Estimated by a model fitted to DFT

## BAs in F-43m, Re migration by the interstitial mechanism, zinc-blende, charge 0
ML-estimated DFT (r2SCAN) results
migration barrier: 2.05 eV

## diamond-cubic germanium in Fd-3m, vacancy-mediated Nb diffusion on the Ge sublattice, 1- charge state
ML-hybrid DFT (HSE06) results
migration barrier: 1.68 eV

## rock-salt magnesium oxide in Fm-3m, vacancy-mediated Ge diffusion on the Mg sublattice, neutral charge state
ML-estimated hybrid DFT (HSE06) results
migration barrier: 2.56 eV

## C in Fd-3m, Re migration by the interstitial mechanism, diamond-cubic, charge 0
surrogate DFT (r2SCAN) results
migration barrier: 3.33 eV